Surrogate-model predictions

We ran ML-predicted r2SCAN+rVV10 on Be(0001) on B-ended ScB2(11−21) (aluminium diboride structure) (remark: this method has passed no lab check, and failed one on pairs that react) and found that its W_sep is 3.71 J/m^2.

When a film of Au (111) on C (111) (diamond structure) is calculated with ML-predicted r2SCAN+rVV10 (remark: this method failed its lab check), the W_sep is 0.77 J/m^2.